Surrogate-model predictions

According to ML-estimated r2SCAN+rVV10, Cu3Au-type PaIr3(110) on monoclinic TaSe3(001) has a work per unit area to separate the interface into two free surfaces of 2.33 J m-2.
According to ML-estimated r2SCAN+rVV10, P4mm PbTiO3(100) on Cmc21 Rb2Se3(010) has a work per unit area to separate the interface into two free surfaces of 0.74 J m-2.